Surrogate-model predictions

[surrogate r²SCAN+rVV10] I4/mcm CuAl2(101) on Pnma Pd3B(110): work per unit area to separate the interface into two free surfaces = 3.5 J m-2
[surrogate r²SCAN+rVV10] orthorhombic ScGe (001)/cubic RbBr (100) (remark: this method failed a lab check: work of separation): work per unit area to separate the interface into two free surfaces = 0.47 J m-2
[surrogate r²SCAN+rVV10] Fd-3m NdMg2(111) on P6/mmm NbB2(0001): work per unit area to separate the interface into two free surfaces = 3.73 J m-2
[surrogate r²SCAN+rVV10] B2 NdZn (111)/zinc-blende BN (111)A (remark: this method failed a lab check: work of separation): work per unit area to separate the interface into two free surfaces = 2.98 J m-2